compound & space group & functional & reflectance below the gap \\
\hline
SrMn2F6 & C2/m & ML-r²SCAN+U and HSE06 & 0.0325 \\
ordered BaS0.8Se0.2 & Immm & ML-DFT-HSE06 & 0.123 \\
RbCu5S3 & Pmma & ML-DFT-HSE06 & 0.200 \\
LiMgGaF6 & P-31c & ML-DFT-r2SCAN & 0.0324 \\
Na2Cd12S15 & P1 & ML-r²SCAN and r²SCAN+rVV10 & 0.161 \\
ScIn3Ga2Ni9O18 & P2_12_12_1 & ML-DFT-r2SCAN & 0.150 \\
CaGd4Bi4O13 & C2/m & ML-DFT-HSE06 & 0.128 \\
Fe2WO4 & C2/m & ML-r²SCAN+U and HSE06 & 0.193 \\
CaBe2Se3 & Cmcm & ML-DFT-HSE06 & 0.162 \\
Ba4RuO6 & R-3c & ML-DFT-HSE06 & 0.124 \\
HgKCl4 & P-42c & ML-DFT-HSE06 & 0.085 \\
RhI3 & C2/m & ML-r²SCAN and r²SCAN+rVV10 & 0.230 \\
BaBrF6 & P4_2/mcm & ML-DFT-HSE06 & 0.0523 \\
Mg5GeB4O13 & P-1 & ML-DFT-HSE06 & 0.0622 \\
ZnBr2F8 & I-4 & ML-DFT-r2SCAN & 0.0558 \\
MgCrCl4 & P31 & ML-DFT-HSE06 & 0.070 \\